Zn3WN4 [Pmn21], As on W's site | ML-r2SCAN, against HSE06's band edges | defect's deepest level, from the nearer band edge 0.58 eV
tetragonal SnSr2O4 [I4/mmm, tetragonal], rubidium substituting for strontium | ML-r2SCAN, against HSE06's band edges | defect's deepest level, from the nearer band edge 1.11 eV
zircon (ZrSiO4), interstitial silver | ML-r2SCAN, against HSE06's band edges | defect's deepest level, from the nearer band edge 1.65 eV
SnS2 [P63mc], Bi on Sn's site | ML-r2SCAN+rVV10, against HSE06's band edges | defect's deepest level, from the nearer band edge 0.90 eV
hexagonal CdSe [P63mc, hexagonal], interstitial hydrogen | ML-r2SCAN, against HSE06's band edges | defect's deepest level, from the nearer band edge 0.245 eV
tetragonal VTlNa2O4 [I-42m, tetragonal], carbon substituting for oxygen | ML-r2SCAN, against HSE06's band edges | defect's deepest level, from the nearer band edge 1.83 eV
triclinic Cd3Mg3Te2Se4 [P-1, triclinic], tellurium vacancy defect | ML-r2SCAN+rVV10, against HSE06's band edges | defect's deepest level, from the nearer band edge 0.82 eV
cubic Sn3Zn2O8 [P4332, cubic], chromium substituting for tin | ML-r2SCAN, against HSE06's band edges | defect's deepest level, from the nearer band edge 1.63 eV
tetragonal CaSiN2 [I-42d, tetragonal], niobium substituting for silicon | ML-r2SCAN, against HSE06's band edges | defect's deepest level, from the nearer band edge 1.69 eV
rhombohedral Zn2TeSe [R3m, rhombohedral], antimony substituting for selenium | ML-r2SCAN+rVV10, against HSE06's band edges | defect's deepest level, from the nearer band edge 0.367 eV
orthorhombic SnCu2O4 [Imma, orthorhombic], oxygen self-interstitial | ML-r2SCAN, against HSE06's band edges | defect's deepest level, from the nearer band edge 0.94 eV
cubic Al3InP4 [P-43m, cubic], iron substituting for aluminum | ML-r2SCAN, against HSE06's band edges | defect's deepest level, from the nearer band edge 0.88 eV
Li2SnO2 [P-1], F on O's site | ML-r2SCAN, against HSE06's band edges | defect's deepest level, from the nearer band edge 0.78 eV
monoclinic Cs2SiS3 [C2/m, monoclinic], interstitial sodium | ML-r2SCAN, against HSE06's band edges | defect's deepest level, from the nearer band edge 1.03 eV
orthorhombic Cd2SeI2 [Cmc21, orthorhombic], tellurium substituting for iodine | ML-r2SCAN, against HSE06's band edges | defect's deepest level, from the nearer band edge 1.03 eV
cubic AlAs [F-43m, cubic], silicon substituting for arsenic | ML-r2SCAN+rVV10, against HSE06's band edges | defect's deepest level, from the nearer band edge 0.50 eV
Hf7SiS16 [P1], interstitial C | ML-r2SCAN, against HSE06's band edges | defect's deepest level, from the nearer band edge 0.92 eV
rhombohedral AlBeAsTe [R3m, rhombohedral], interstitial hydrogen | ML-r2SCAN, against HSE06's band edges | defect's deepest level, from the nearer band edge 0.84 eV
orthorhombic C2N2Se [Cmce, orthorhombic], antimony substituting for selenium | ML-r2SCAN+rVV10, against HSE06's band edges | defect's deepest level, from the nearer band edge 1.90 eV
trigonal NbSc3Ca3Si2O14 [P321, trigonal], interstitial copper | ML-r2SCAN, against HSE06's band edges | defect's deepest level, from the nearer band edge 2.29 eV
tetragonal GaInSb2 [P-4m2, tetragonal], interstitial hydrogen | ML-r2SCAN+rVV10, against HSE06's band edges | defect's deepest level, from the nearer band edge 0.110 eV
Sc2Ti2O7 [C2/m], Al on Ti's site | ML-r2SCAN, against HSE06's band edges | defect's deepest level, from the nearer band edge 1.22 eV
orthorhombic GeZrO3 [Pbam, orthorhombic], titanium substituting for zirconium | ML-r2SCAN, against HSE06's band edges | defect's deepest level, from the nearer band edge 0.83 eV
monoclinic MoCaO4 [C2/m, monoclinic], calcium self-interstitial | ML-r2SCAN, against HSE06's band edges | defect's deepest level, from the nearer band edge 1.81 eV